Estimates for ideal, clean interfaces

GaN(110) [F-43m] with a Ti2InN(10-10) [P6_3/mmc] overlayer
functional: ML-estimated r2SCAN+rVV10
remark: this method failed a lab check: work of separation
work of separation (WoS): 1.82 J/m²

Cmcm NiB(010) on R-3c Ti2O3(11-20)
functional: ML-estimated r2SCAN+rVV10
work of separation (WoS): 1.88 J/m²

InSb(111)A [F-43m] with a Lu(0001) [P6_3/mmc] overlayer
functional: ML-estimated r2SCAN+rVV10
remark: this method failed a lab check: work of separation
work of separation (WoS): 2.17 J/m²

Pm-3m Sc3InN(110) on R-3 ScCl3(0001)
functional: ML-estimated r2SCAN+rVV10
remark: this method failed a lab check: work of separation
work of separation (WoS): 0.77 J/m²

FeSi(100) [P2_13] with a Lu(0001) [P6_3/mmc] overlayer
functional: ML-estimated r2SCAN+rVV10
remark: this method failed a lab check: work of separation
work of separation (WoS): 4.17 J/m²

Pnma LaGaO3(001) on Cmc21 Bi2SiO5(110)
functional: ML-estimated r2SCAN+rVV10
work of separation (WoS): 1.37 J/m²

Fm-3m TiC(100) on Im-3m K(110)
functional: ML-estimated r2SCAN+rVV10
work of separation (WoS): 0.79 J/m²

Pb(111) on BaF2(111) (fluorite structure)
functional: ML-estimated r2SCAN+rVV10
remark: this method failed a lab check: a work of adhesion's change between two substrates
interfacial cleavage energy: 0.31 J/m²

Ga(010) on SrO-ended SrTiO3(001) (cubic perovskite structure)
functional: ML-estimated r2SCAN+rVV10
remark: this method failed a lab check: a work of adhesion's change between two substrates
interfacial cleavage energy: 0.67 J/m²

YPt2(110) [Fd-3m] with a ZrIr3(100) [Pm-3m] overlayer
functional: ML-estimated r2SCAN+rVV10
work of separation (WoS): 3.85 J/m²

Co(10-10) [P6_3/mmc] with an YP(100) [Fm-3m] overlayer
functional: ML-estimated r2SCAN+rVV10
work of separation (WoS): 2.61 J/m²

IrSb3(110) [Im-3] with a ZrB12(110) [Fm-3m] overlayer
functional: ML-estimated r2SCAN+rVV10
remark: this method failed a lab check: work of separation
work of separation (WoS): 2.3 J/m²